compound, space group, theory, result
CuBeS2, "P-4m2, No. 115", ML-r²SCAN, Drude plasma frequency 3.44 eV
YBaNi2B, "P4/mmm, No. 123", ML-r²SCAN, Drude plasma frequency 3.49 eV
Mg5Ti3V2Pt10, "P6_3/mmc, No. 194", ML-r²SCAN, Drude plasma frequency 2.21 eV
Fe2CoNi, "P4/mmm, No. 123", ML-r²SCAN, Drude plasma frequency 6.86 eV
Mn2Pd6C, "Fm-3m, No. 225", ML-r²SCAN, r2SCAN plasma frequency 2.67 eV
MgHfTaN3, "R3m, No. 160", ML-r²SCAN, Drude plasma frequency 3.71 eV
Ti3MoN5, "Cmcm, No. 63", ML-r²SCAN, Drude plasma frequency 3.01 eV
Ca5NiSb6Au7, "Aea2, No. 41", ML-r2SCAN+rVV10, Drude plasma frequency 2.78 eV
SrMgPdGe2, I-4m2, ML-r²SCAN, Drude plasma frequency 4.46 eV
Ba3In7SnBi2Au7, "R3m, No. 160", ML-r²SCAN, Drude plasma frequency 3.46 eV
Cr2Ni12As5, "I4/m, No. 87", ML-r²SCAN, Drude plasma frequency 2.07 eV
SrIr2Ga2, "Fddd, No. 70", ML-r²SCAN, Drude plasma frequency 1.15 eV
Rh3NiP3Co2, "P-62m, No. 189", ML-r²SCAN, Drude plasma frequency 2.77 eV
PaHTeI, "R3m, No. 160", "ML-r2SCAN+rVV10, from the Fermi surface", average plasma frequency ωp 0.67 eV
Y3In2Al, "P4/mmm, No. 123", ML-r²SCAN, Drude plasma frequency 3.42 eV
Mn4Ni15Si, "P4/mmm, No. 123", ML-r²SCAN, Drude plasma frequency 4.51 eV
SrCaMg2Sn2, "Pm, No. 6", ML-r²SCAN, Drude plasma frequency 0.72 eV
La4Y8Pt3Au9, "P-3, No. 147", ML-r²SCAN, Drude plasma frequency 2.18 eV
CoRu2O6, "Cmmm, No. 65", ML-r2SCAN+U, Drude plasma frequency 1.53 eV
CeMnSi2, "Cmcm, No. 63", ML-r²SCAN, r2SCAN plasma frequency 1.59 eV
La6Si2Sb, Immm, ML-r²SCAN, Drude plasma frequency 1.46 eV
Hf3NiIr2InGa2, "Amm2, No. 38", ML-r²SCAN, Drude plasma frequency 2.98 eV
V2RhPt9, P4/mmm, ML-r²SCAN, Drude plasma frequency 4.09 eV
V3PbSe8, "P-1, No. 2", ML-r2SCAN+rVV10, Drude plasma frequency 1.16 eV
Ca6NdGa3Cu7Au2, "Amm2, No. 38", ML-r²SCAN, Drude plasma frequency 3.28 eV
Mg2NiRh2PdZn2, P-4m2, ML-r²SCAN, Drude plasma frequency 5.20 eV
CoIn3, I4/mmm, ML-r²SCAN, Drude plasma frequency 2.77 eV
Ba3Ti4Ge2, "C2/m, No. 12", ML-r²SCAN, Drude plasma frequency 1.44 eV
Sc4Ni2In5, "I4_1md, No. 109", ML-r²SCAN, Drude plasma frequency 3.35 eV
Sr4SnBi, "P4/mmm, No. 123", ML-r²SCAN, Drude plasma frequency 2.16 eV
Ag7Sn8Te33, P21/m, ML-r2SCAN+rVV10, Drude plasma frequency 1.57 eV
Mn4RhPd5, "C2/m, No. 12", ML-r²SCAN, Drude plasma frequency 3.15 eV